# ML estimates for known or invented materials

Ca(111) coating on CeO2(110) (fluorite type) by ML-r2SCAN+rVV10 with HSE06 band edges => Schottky barrier height for electrons 0.65 eV
Ni(111) coating on LaInO3(010) (orthorhombic perovskite type) by ML-r2SCAN+rVV10 with HSE06 band edges => Schottky barrier height for electrons 1.99 eV
TiN(001) coating on PbWO4(101) (scheelite type) by ML-r2SCAN+rVV10 with HSE06 band edges => Schottky barrier height for electrons 0.84 eV
Bi(0001) coating on LiCl(110) (rock salt type) by ML-r2SCAN+rVV10 with HSE06 band edges => Schottky barrier height for electrons 4.08 eV
Al(001) coating on GeO2(110) (rutile structure) by ML-r2SCAN+rVV10 with HSE06 band edges => Schottky barrier height for electrons 0.39 eV
CuAu(101) coating on La2O3(0001) (A-type sesquioxide type) by ML-r2SCAN+rVV10 with HSE06 band edges => Schottky barrier height for electrons 2.65 eV
Al(001) coating on CaTiO3(001) (orthorhombic perovskite type) by ML-r2SCAN+rVV10 with HSE06 band edges => Schottky barrier height for electrons 0.00 eV
Pd(111) coating on SnO(001) (litharge type) by ML-r2SCAN+rVV10 with HSE06 band edges => Schottky barrier height for electrons -0.07 eV
Bi(0001) on MgGa2O4(001) (spinel structure) by ML-r2SCAN+rVV10 with HSE06 band edges => Schottky barrier height for electrons 1.64 eV
K(110) coating on Al-terminated LiAlO2(101) (γ-LiAlO2 type) by ML-r2SCAN+rVV10 with HSE06 band edges => Schottky barrier height for electrons 1.76 eV
Ni(111) on In2O3(01−12) (corundum structure) by ML-r2SCAN+rVV10 with HSE06 band edges => Schottky barrier height for electrons -0.10 eV
Cu(001) coating on LiF(110) (rock salt type) by ML-r2SCAN+rVV10 with HSE06 band edges => Schottky barrier height for electrons 5.94 eV